Approximate values from a learned model for known or invented materials.

C16H14Ag4I5N(010) slab in Pc, from the bulk band edges by ML-r²SCAN+rVV10 -> ionization potential (IP) 5.37 eV
strontium tungsten oxide (Sr2WO5) in C2, (201) surface, from the bulk band edges by ML-r2SCAN -> ionization potential (IP) 5.34 eV
strontium yttrium bismuth selenide (Sr2YBiSe5) in Cmc21, (151) surface, from the bulk band edges by ML-HSE06 -> ionization potential (IP) 5.29 eV
LaSbO4(001) slab in C2/c, from the bulk band edges by ML-HSE06 -> ionization potential (IP) 7.41 eV
NbAg3Se2S2(100) slab in Cmm2, from the bulk band edges by ML-HSE06 -> ionization potential (IP) 5.01 eV
BiNbO3(O2) in P21/m, (001) surface, from the bulk band edges by ML-r²SCAN+rVV10 -> ionization potential (IP) 8.40 eV
rubidium calcium neptunium sulfide (Rb3Ca2NpS6) in C2/m, (20-1) surface, from the bulk band edges by ML-r²SCAN+rVV10 -> ionization potential (IP) 3.54 eV
Mg14CuBS16(130) slab in Cm, from the bulk band edges by ML-r2SCAN -> ionization potential (IP) 4.82 eV
GaAgP2S6(301) slab in P21, from the bulk band edges by ML-r²SCAN+rVV10 -> ionization potential (IP) 6.17 eV
Pr4TeSe3Cl4O12(100) slab in C2/c, from the bulk band edges by ML-r2SCAN (remark: 4f levels left out) -> ionization potential (IP) 7.10 eV
barium vanadium oxide (BaVO3) in R-3, (01-12) surface, from the bulk band edges by ML-r²SCAN+U -> ionization potential (IP) 3.06 eV
Ca3SbP in Pnma, (101) surface, from the bulk band edges by ML-r²SCAN+rVV10 -> ionization potential (IP) 3.27 eV
MgCu2SiTe4(101) slab in I-42m, from the bulk band edges by ML-HSE06 -> ionization potential (IP) 5.49 eV
Cu7YNd2Ba4Te6S6(150) slab in Cmcm, from the bulk band edges by ML-r²SCAN+rVV10 (remark: 4f levels left out) -> ionization potential (IP) 4.26 eV
lanthanum silver sulfide (LaAg3S3) in R-3, (01-12) surface, from the bulk band edges by ML-r2SCAN -> ionization potential (IP) 5.33 eV
AlAgTeS(010) slab in I212121, from the bulk band edges by ML-HSE06 -> ionization potential (IP) 6.11 eV
Ba4Ru3O10 in Cmce, (010) surface, from the bulk band edges by ML-r2SCAN -> ionization potential (IP) 2.36 eV
Mn2TiS6 in C2/m, (401) surface, from the bulk band edges by ML-r²SCAN+rVV10 -> ionization potential (IP) 6.04 eV
Y3Li4SbF16(100) slab in P-4, from the bulk band edges by ML-HSE06 -> ionization potential (IP) 7.59 eV
silver cadmium indium selenide (AgCd2InSe4) in I-42m, (001) surface, from the bulk band edges by ML-HSE06 -> ionization potential (IP) 5.80 eV
ZrSi3Ge2Pb4O16(010) slab in Cc, from the bulk band edges by ML-r2SCAN -> ionization potential (IP) 6.73 eV
indium sulfide (In2S3) in Pnma, (001) surface, from the bulk band edges by ML-HSE06 -> ionization potential (IP) 7.02 eV
BaBiO4B(11-23) slab in R3m, from the bulk band edges by ML-HSE06 -> ionization potential (IP) 5.98 eV
Ge2VF8(02-1) slab in P-1, from the bulk band edges by ML-HSE06 -> ionization potential (IP) 8.38 eV
InSb in F-43m, (110) surface, from the bulk band edges by ML-r²SCAN+rVV10 -> ionization potential (IP) 4.71 eV
magnesium gallium tantalum oxide (MgGaTaO5) in C2/c, (110) surface, from the bulk band edges by ML-r2SCAN -> ionization potential (IP) 7.48 eV
PrTeI in P4/nmm, (001) surface, from the bulk band edges by ML-r²SCAN+rVV10 (remark: 4f levels left out) -> ionization potential (IP) 5.69 eV
SrHf(PO4)2 in P-1, (011) surface, from the bulk band edges by ML-HSE06 -> ionization potential (IP) 9.08 eV
Sc3Al5O12 in Ia-3d, (110) surface, from the bulk band edges by ML-HSE06 -> ionization potential (IP) 8.31 eV
YSr2SbO6(110) slab in Fm-3m, from the bulk band edges by ML-HSE06 -> ionization potential (IP) 6.88 eV
Ag3AsP7(010) slab in P21/m, from the bulk band edges by ML-r2SCAN -> ionization potential (IP) 4.87 eV
BiTbO3 in C2/c, (11-3) surface, from the bulk band edges by ML-r2SCAN (remark: 4f levels left out) -> ionization potential (IP) 5.71 eV